Output of a DFT surrogate for real and hypothetical materials

ML-HSE06 with spin–orbit coupling run on In0.4375Ga0.5625As0.6875P0.3125/Al0.875Ga0.125As on GaAs(110) (remark: this method failed a lab check) finished: valence band offset (first layer relative to the second layer) = 0.5 eV
an ML model of a dielectric-dependent hybrid with spin–orbit coupling run on Ba0.5Pb0.5ZrO3/LaGa0.5In0.5O3 on SrHfO3(001) (remark: this method failed a lab check) finished: valence band offset (first layer relative to the second layer) = 0.6 eV
ML-BEEF-vdW, on RPBE's structures run on trigonal Pt2Bi3Fe (P-31m), (2-1-11)-oriented surface finished: ΔE_CO* (BEEF-vdW) = -1.0 eV
ML-r2SCAN run on tetragonal Ce2NiO2Se2 (P-4m2), (103)-oriented surface finished: E_surf = 0.7 J/m²
ML-r2SCAN+rVV10 with HSE06 band edges run on hexagonal BaAgSb (10-10)/TiO2 (100) (P42/mnm) heterointerface finished: valence band offset (film relative to the substrate) = 3.4 eV
ML-HSE06 run on NaMgBi (P31c), (11-20) surface, from the bulk band edges finished: ionisation energy = 4.1 eV
ML-r2SCAN+rVV10 run on Rb2SrBr4 (Pbam), temperature: 300 finished: κ_L (avg., isotopically pure, 300 K, r2SCAN-BTE) = 0.6 W/m-K
ML-r2SCAN+U run on triclinic Mn3O4F2 (P-1) finished: predicted E_g = 0.6 eV